- Mg2SiO4(010) covered by Ag(111): ML-r²SCAN+rVV10 with HSE06 band edges (remark: this method failed a lab check) barrier height Φ_Bn 3.10 eV
- KI(110) covered by MgCu2(110): ML-r²SCAN+rVV10 with HSE06 band edges (remark: this method failed a lab check) barrier height Φ_Bn 1.55 eV
- P63/mmc Nb2AlC(0001) on C2/c NdNbO4(010): ML-r²SCAN+rVV10 with HSE06 band edges (remark: this method failed a lab check; 4f levels left out) barrier height Φ_Bn 0.81 eV
- orthorhombic BiVO4(010) covered by TiN(100): ML-r²SCAN+rVV10 with HSE06 band edges (remark: this method failed a lab check) barrier height Φ_Bn 0.26 eV
- Pm-3m Ni3Ge(100) on Pca21 PtGeSe(010): ML-r²SCAN+rVV10 with HSE06 band edges (remark: this method failed a lab check) barrier height Φ_Bn 0.18 eV
- Pm-3m SrMg(100) on C2/m Sc2Si2O7(110): ML-r²SCAN+rVV10 with HSE06 band edges (remark: this method failed a lab check) barrier height Φ_Bn 0.80 eV
- Y3TaO7(110) covered by HfSiS(001): ML-r²SCAN+rVV10 with HSE06 band edges (remark: this method failed a lab check) barrier height Φ_Bn 1.45 eV
- Sr2PdO3(101) covered by Ni3Sn4(20-1): ML-r²SCAN+rVV10 with HSE06 band edges (remark: this method failed a lab check) barrier height Φ_Bn 0.48 eV
- tetragonal BaTiO3(100) covered by MoSi2(001): ML-r²SCAN+rVV10 with HSE06 band edges (remark: this method failed a lab check) barrier height Φ_Bn 0.18 eV
- InAs(100) covered by CuAu3(110): ML-r²SCAN+rVV10 with HSE06 band edges (remark: this method failed a lab check) barrier height Φ_Bn -0.14 eV
- I4/mcm V5Si3(101) on I23 Bi12GeO20(100): ML-r²SCAN+rVV10 with HSE06 band edges (remark: this method failed a lab check) barrier height Φ_Bn 0.78 eV
- CaSb2O6(10-11) covered by Ta(110): ML-r²SCAN+rVV10 with HSE06 band edges (remark: this method failed a lab check) barrier height Φ_Bn 0.38 eV
- rhombohedral Al2O3(11-23) covered by ZrN(100): ML-r²SCAN+rVV10 with HSE06 band edges (remark: this method failed a lab check) barrier height Φ_Bn 3.04 eV
- CaCN2(01-12) covered by Ir(100): ML-r²SCAN+rVV10 with HSE06 band edges (remark: this method failed a lab check) barrier height Φ_Bn 2.72 eV
- AlF3(11-20) covered by Al(111): ML-r²SCAN+rVV10 with HSE06 band edges (remark: this method failed a lab check) barrier height Φ_Bn 2.07 eV
- GdAlO3(100) covered by Mg(0001): ML-r²SCAN+rVV10 with HSE06 band edges (remark: this method failed a lab check; 4f levels left out) barrier height Φ_Bn 2.16 eV